Rough figures, taken from calculations and perturbed at random.

Modelling N in place of Si at the interface of GaP on Si(001) (1.69×10¹⁴ per cm²) (remark: another sort of site lies lower) with approximate r2SCAN, one finds that the band offset shift (GaP − Si) is -0.01 eV.
Result for an interstitial oxygen impurity at the film-substrate interface of Si<sub>0.5</sub>Ge<sub>0.5</sub> on Si(111) (areal density 1.95 × 10¹⁴ cm⁻²) (remark: the alloy is an ordered stand-in), approximate HSE06 level, band offset shift (Si<sub>0.5</sub>Ge<sub>0.5</sub> − Si): about 0.0 eV.
Q: What is the approximate r2SCAN shift of the VBO and CBO (In<sub>0.5</sub>Al<sub>0.5</sub>As − InP) for Ga in place of Al or In at the interface of In0.5Al0.5As on InP(001) (1.43×10¹⁴ per cm²)? A: 0.0 eV.
The band alignment shift δ(E_Ge − E_Si) obtained with approximate r2SCAN for Pb in place of Ge or Si at the interface of Ge on Si(110) (1.59×10¹⁴ per cm²) is about 0.00 eV.
The approximate r2SCAN number for the band offset shift (GaAs − Ge) of an interstitial oxygen impurity at the film-substrate interface of GaAs on Ge(001) (areal density 0.78 × 10¹⁴ cm⁻²) (remark: a nearly equal site gives another shift) is about 0.03 eV.
We consider nitrogen occupying the arsenic site at the boundary between the Al<sub>0.25</sub>Ga<sub>0.75</sub>As layer and the underlying GaAs(001) (areal density 1.56 × 10¹⁴ cm⁻²), for which the approximate HSE06 shift of the VBO and CBO (Al<sub>0.25</sub>Ga<sub>0.75</sub>As − GaAs) is 0.07 eV.
For the shift of the VBO and CBO (In<sub>0.25</sub>Ga<sub>0.75</sub>N − GaN) for As in place of N at the interface of In0.25Ga0.75N on GaN(0001) (0.71×10¹⁴ per cm²), the approximate r2SCAN value is -0.05 eV.
If you need the shift of the VBO and CBO (In<sub>0.25</sub>Ga<sub>0.75</sub>As − GaAs) for phosphorus occupying the arsenic site at the boundary between the In<sub>0.25</sub>Ga<sub>0.75</sub>As layer and the underlying GaAs(001) (areal density 1.56 × 10¹⁴ cm⁻²), approximate r2SCAN gives 0.00 eV.
As for bismuth occupying the antimony site at the boundary between the InAs layer and the underlying GaSb(001) (areal density 1.33 × 10¹⁴ cm⁻²), the shift of the VBO and CBO (InAs − GaSb) with approximate r2SCAN comes out at about -0.01 eV.
The table lists the approximate r2SCAN shift of the VBO and CBO (In<sub>0.25</sub>Ga<sub>0.75</sub>As − GaAs) for antimony occupying the arsenic site at the boundary between the In<sub>0.25</sub>Ga<sub>0.75</sub>As layer and the underlying GaAs(001) (areal density 1.56 × 10¹⁴ cm⁻²) as about 0.01 eV.
Modelling Fe substituting for Al, Ga or In at the In<sub>0.5</sub>Al<sub>0.5</sub>As/In<sub>0.5</sub>Ga<sub>0.5</sub>As(001) interface (areal density 1.44 × 10¹⁴ cm⁻²) with approximate r2SCAN, one finds that the shift of the VBO and CBO (In<sub>0.5</sub>Al<sub>0.5</sub>As − In<sub>0.5</sub>Ga<sub>0.5</sub>As) is about -0.01 eV.
Note on aluminum occupying the gallium site at the boundary between the InAs layer and the underlying GaSb(001) (areal density 1.33 × 10¹⁴ cm⁻²): shift of the VBO and CBO (InAs − GaSb) with approximate r2SCAN is 0.0 eV.
Next is an interfacial Sn_Ge or Sn_Si defect in the Si<sub>0.5</sub>Ge<sub>0.5</sub>/Si(001) heterostructure (areal density 1.69 × 10¹⁴ cm⁻²) (remark: the alloy is an ordered stand-in), where approximate HSE06 puts the band offset shift (Si<sub>0.5</sub>Ge<sub>0.5</sub> − Si) at about 0.01 eV.
System: the chlorine interstitial at the interface between Al<sub>0.5</sub>Ga<sub>0.5</sub>As and the GaAs(001) substrate (areal density 1.56 × 10¹⁴ cm⁻²); functional: approximate HSE06; shift of the VBO and CBO (Al<sub>0.5</sub>Ga<sub>0.5</sub>As − GaAs): 0.1 eV.
Approximate r2SCAN | N_As or N_P at the In<sub>0.5</sub>Ga<sub>0.5</sub>P/GaAs(001) interface (areal density 1.56 × 10¹⁴ cm⁻²) | shift of the VBO and CBO (In<sub>0.5</sub>Ga<sub>0.5</sub>P − GaAs) | 0.00 eV
Based on approximate r2SCAN, the shift of the VBO and CBO (In<sub>0.25</sub>Ga<sub>0.75</sub>As − GaAs) for Al_Ga or Al_In at the In<sub>0.25</sub>Ga<sub>0.75</sub>As/GaAs(001) interface (areal density 1.56 × 10¹⁴ cm⁻²) is estimated at 0.0 eV.
[approximate r2SCAN] The band offset shift (Si<sub>0.5</sub>Ge<sub>0.5</sub> − Si) for an interstitial oxygen impurity at the film-substrate interface of Si<sub>0.5</sub>Ge<sub>0.5</sub> on Si(111) (areal density 1.95 × 10¹⁴ cm⁻²) (remark: the alloy is an ordered stand-in) is -0.02 eV.
